# ML estimates for known or invented materials (not first-principles results)

non-crystalline SiB0.765C1.176 (density 1.984 g/cm³) | ML-r2SCAN+rVV10 (remark: a learned potential made the glass) | formation energy: 0.40 eV per atom
KNbO3/PbSnO3 heterojunction grown on La0.5Y0.5ScO3(001) | an ML model of a dielectric-dependent hybrid + SOC (remark: this method failed a lab check) | valence-band edge of the first layer above that of the second layer: -0.37 eV